Surrogate-model predictions

We ran ML-estimated HSE06 on a vacancy on the Hf sublattice paired with Cr at an interstitial site in monoclinic hafnium dioxide and found that its association energy (energy released on pairing) for V_Hf^{4-} + Cr_i^{0} ⇌ (V_Hf-Cr_i)^{4-} is 1.79 eV.